Estimates for ideal, clean interfaces

Calculations on C2/m CuAl(10-1) on Pnma SrCaGe(001) with surrogate r2SCAN+rVV10 (remark: this method failed a lab check: work of separation) yield a work of separation per unit area of 1.74 J m-2.
Calculations on ditungsten boride (001) [I4/mcm] deposited on LaRh(010) [Cmcm] with surrogate r2SCAN+rVV10 yield a work of separation per unit area of 3.44 J m-2.
With surrogate r2SCAN+rVV10, we obtain for Cmce Ga(111) on Fm-3m HfN(100) a work of separation per unit area of 1.79 J m-2.
Calculations on nickel monoaluminide (111) [Pm$\bar{3}$m] deposited on ThIr$_5$(0001) [P6/mmm] with surrogate r2SCAN+rVV10 yield a work of separation per unit area of 5 J m-2.
Calculations on CoAl(110) on BaSO4(100) (baryte structure) with surrogate r2SCAN+rVV10 (remark: this method failed a lab check: a work of adhesion's change between two substrates) yield an interface separation energy of 0.5 J m-2.
Calculations on lanthanum monosulfide (100) [Fm$\bar{3}$m] deposited on trinickel silicide (110) [Pm$\bar{3}$m] with surrogate r2SCAN+rVV10 yield a work of separation per unit area of 2.59 J m-2.
Calculations on Na(110) on WO2(111) (tugarinovite structure) with surrogate r2SCAN+rVV10 (remark: this method has passed no lab check, and failed one on pairs that react) yield an interface separation energy of 1.07 J m-2.
With surrogate r2SCAN+rVV10, we obtain for AgMg(110) deposited on anti-anatase-type dimolybdenum nitride (100) (remark: this method has passed no lab check, and failed one on pairs that react) an interface separation energy of 2.19 J m-2.
With surrogate r2SCAN+rVV10, we obtain for copper selenophosphate (010) [Pmn2$_1$] deposited on YCuS$_2$(100) [Pnma] a work of separation per unit area of 0.72 J m-2.
With surrogate r2SCAN+rVV10, we obtain for HfW$_2$(111) [Fd$\bar{3}$m] deposited on zinc sulfide (110) [F$\bar{4}$3m] (remark: this method failed a lab check: work of separation) a work of separation per unit area of 2.71 J m-2.
Calculations on lead(111) deposited on ζ-Fe2N-type dimolybdenum carbide (110) with surrogate r2SCAN+rVV10 (remark: this method has passed no lab check, and failed one on pairs that react) yield an interface separation energy of 2.35 J m-2.
Calculations on Co$_2$MnGe(100) [Fm$\bar{3}$m] deposited on zinc indium selenide (001) [I$\bar{4}$] with surrogate r2SCAN+rVV10 (remark: this method failed a lab check: work of separation) yield a work of separation per unit area of 2.06 J m-2.
Calculations on cobalt monoboride (110) [Pnma] deposited on tin monoxide (001) [P4/nmm] with surrogate r2SCAN+rVV10 (remark: this method failed a lab check: work of separation) yield a work of separation per unit area of 1.82 J m-2.
With surrogate r2SCAN+rVV10, we obtain for zirconium tritelluride (10$\bar{1}$) [P2$_1$/m] deposited on molybdenum mononitride (10$\bar{1}$1) [P6$_3$mc] a work of separation per unit area of 1.75 J m-2.
With surrogate r2SCAN+rVV10, we obtain for Ti$_2$InN(0001) [P6$_3$/mmc] deposited on LaPb$_3$(111) [Pm$\bar{3}$m] a work of separation per unit area of 2.83 J m-2.
With surrogate r2SCAN+rVV10, we obtain for zirconium disilicide (010) [Cmcm] deposited on tantalum diantimonide (10$\bar{1}$) [C2/m] a work of separation per unit area of 2.06 J m-2.